film of F-43m ScAuSn(110) on P4/nmm LaSF(001), coincidence cell 2 by ML-r2SCAN+rVV10 with HSE06 band edges -> VBM of the film relative to the substrate 2.62 eV
Ca16La12Fe3Ir2 (space group #2) by ML-r²SCAN -> shear modulus 11.6 GPa